Values estimated by a neural network for possibly hypothetical materials

- CaSc$_{2}$RhPt$_{3}$Si$_{2}$ (Amm2): ML-r2SCAN meta-GGA estimated energy band gap 0.00 eV